tetragonal CuInS2(101) with an orthorhombic Ag2O3(010) overlayer by ML-r2SCAN+rVV10 → shortest interfacial contact distance 1.83 Å
L21 Co2FeAl(100) with a C15 MgCu2(110) overlayer by ML-r2SCAN+rVV10 → shortest interfacial contact distance 2.38 Å
tetragonal Zr3Ge(100) with a cubic NaCl(100) overlayer by ML-r2SCAN+rVV10 → shortest interfacial contact distance 2.74 Å
tetragonal ZnSiAs2(110) with a tetragonal BaMoO4(101) overlayer by ML-r2SCAN+rVV10 → shortest interfacial contact distance 1.75 Å
P6/mmm LaCu2(10-10) on I4/mmm La2O2Te(103) by ML-r2SCAN+rVV10 → shortest interfacial contact distance 2.03 Å
rhombohedral NaLuS2(10-14) with a trigonal La2O2S(0001) overlayer, fit 2 by ML-r2SCAN+rVV10 → shortest interfacial contact distance 2.18 Å
cubic MgPd(100) with an orthorhombic HfSi2(021) overlayer by ML-r2SCAN+rVV10 → shortest interfacial contact distance 2.24 Å
hexagonal CdSe(10-10) with a cubic CaO(100) overlayer by ML-r2SCAN+rVV10 → shortest interfacial contact distance 2.26 Å